Task: estimate the ML-PBEsol+U result for Ba16Cr2AgBiPO23 (P1).
Answer: maximum d_33 over all directions 6.9 pC/N

Q: What does ML-PBEsol+U give for SiAmSb2O6(O2) (P1)?
A: The maximum d_33 over all directions is 13.6 pC/N.

Q: What does ML-DFT (r2SCAN) give for Sr4Al6O12S (I-43m)?
A: The maximum d_33 over all directions is 7.8 pC/N.

Task: estimate the ML-PBEsol+U result for Pb16Ti15RuO48 (I4mm).
Answer: maximum d_33 over all directions 68.8 pC/N